Machine-learning estimates, not calculations

3C-Ag(100)/β-TeO3(11-20) interface by ML-r2SCAN+rVV10 (remark: this method failed a lab check: work of separation) → ideal work of separation (W_sep) 2.1 J/m^2
Fm-3m PaAs(100) on Cmcm BaPdS2(010) by ML-r2SCAN+rVV10 (remark: this method failed a lab check: work of separation) → ideal work of separation (W_sep) 1 J/m^2
B2 TbZn(100)/monoclinic ScNbO4(010) interface by ML-r2SCAN+rVV10 (remark: this method failed a lab check: work of separation) → ideal work of separation (W_sep) 2.3 J/m^2
scheelite-type CaZnF4(112)/rhombohedral YOF(0001) interface by ML-r2SCAN+rVV10 → ideal work of separation (W_sep) 1.2 J/m^2
orthorhombic ScGe2(021)/rhombohedral Ni3Se2(01-12) interface by ML-r2SCAN+rVV10 → ideal work of separation (W_sep) 1.9 J/m^2
rhombohedral NaHF2(01-12)/monoclinic HfO2(10-1) interface by ML-r2SCAN+rVV10 → ideal work of separation (W_sep) 1.2 J/m^2
Pm-3m Cu3Au(100) on R-3 NiTiO3(0001) by ML-r2SCAN+rVV10 (remark: this method failed a lab check: work of separation) → ideal work of separation (W_sep) 1.5 J/m^2
I41/amd YPO4(100) on P42/mnm MgF2(100) by ML-r2SCAN+rVV10 → ideal work of separation (W_sep) 0.8 J/m^2
Pu2C3-type Y2C3(100)/hexagonal Mg(0001) interface by ML-r2SCAN+rVV10 → ideal work of separation (W_sep) 1.3 J/m^2
Fd-3m MgCu2(100) on Fm-3m VH2(111) by ML-r2SCAN+rVV10 → ideal work of separation (W_sep) 2.1 J/m^2
tetragonal Pd4Se(110)/hexagonal Hf(0001) interface by ML-r2SCAN+rVV10 → ideal work of separation (W_sep) 5.2 J/m^2
tetragonal NbP(001)/tetragonal BaNb4O6(001) interface by ML-r2SCAN+rVV10 → ideal work of separation (W_sep) 2.3 J/m^2
tetragonal HfH2(101)/cubic KCl(100) interface by ML-r2SCAN+rVV10 (remark: this method failed a lab check: work of separation) → ideal work of separation (W_sep) 0.3 J/m^2
I4/mcm TiSb2(110) on I4/mcm Zr2Si(001) by ML-r2SCAN+rVV10 → ideal work of separation (W_sep) 2.5 J/m^2
cubic Yb(100)/ε-GaSe(0001) interface by ML-r2SCAN+rVV10 (remark: this method failed a lab check: work of separation) → ideal work of separation (W_sep) 1 J/m^2
α-V3S(110)/body-centered cubic Li(111) interface by ML-r2SCAN+rVV10 → ideal work of separation (W_sep) 1.7 J/m^2
cubic ZrRu(110)/low-BaSi2O5(100) interface by ML-r2SCAN+rVV10 (remark: this method failed a lab check: work of separation) → ideal work of separation (W_sep) 1 J/m^2
Pd(001) on top of orthorhombic perovskite-type NaTaO3(010) by ML-r2SCAN+rVV10 (remark: this method failed a lab check: a work of adhesion's change between two substrates) → separation work 0.8 J/m^2
CoAl(110) on HfSiO4(100) (zircon structure) by ML-r2SCAN+rVV10 (remark: this method failed a lab check: a work of adhesion's change between two substrates) → separation work 0.9 J/m^2
rhombohedral RbLaO2(0001)/trigonal CaO2H2(0001) interface by ML-r2SCAN+rVV10 → ideal work of separation (W_sep) 0.3 J/m^2
trigonal PtSe2(0001)/rhombohedral AgInO2(01-12) interface by ML-r2SCAN+rVV10 (remark: this method failed a lab check: work of separation) → ideal work of separation (W_sep) 0.6 J/m^2
tetragonal PdHg(110)/face-centered cubic Pb(111) interface by ML-r2SCAN+rVV10 → ideal work of separation (W_sep) 1.5 J/m^2
cubic CdS(100)/orthorhombic SrZrO3(101) interface by ML-r2SCAN+rVV10 → ideal work of separation (W_sep) 1.1 J/m^2
3C-Ag(100)/β-Co(100) interface by ML-r2SCAN+rVV10 → ideal work of separation (W_sep) 2.9 J/m^2
delafossite PtCoO2(0001)/body-centered cubic Na(111) interface by ML-r2SCAN+rVV10 → ideal work of separation (W_sep) 3.6 J/m^2
orthorhombic SrSnO3(010)/rhombohedral NaLuS2(10-14) interface by ML-r2SCAN+rVV10 → ideal work of separation (W_sep) 1.9 J/m^2
hexagonal Nb2AlC(0001)/trigonal BaMg2Sb2(0001) interface by ML-r2SCAN+rVV10 (remark: this method failed a lab check: work of separation) → ideal work of separation (W_sep) 2.2 J/m^2
L12 NbRh3(100)/cubic ZnS(110) interface by ML-r2SCAN+rVV10 (remark: this method failed a lab check: work of separation) → ideal work of separation (W_sep) 2.3 J/m^2
cubic Laves phase LuIr2(100)/monoclinic Ni3Sn4(20-1) interface by ML-r2SCAN+rVV10 → ideal work of separation (W_sep) 3.1 J/m^2
Pnma Co2Si(100) on Cmcm BaPdS2(010) by ML-r2SCAN+rVV10 (remark: this method failed a lab check: work of separation) → ideal work of separation (W_sep) 2 J/m^2
trigonal GaPO4(0001)/orthorhombic Sr2Si(010) interface by ML-r2SCAN+rVV10 → ideal work of separation (W_sep) 2.7 J/m^2
hexagonal Zn(0001)/cubic HfRu(100) interface by ML-r2SCAN+rVV10 → ideal work of separation (W_sep) 3.7 J/m^2